Sr2HoReO6 in Fm-3m by ML-r²SCAN → shear modulus μ 67 GPa
Yb2VMo3S6O12 in P2 by ML-GGA-PBEsol → shear modulus μ 35 GPa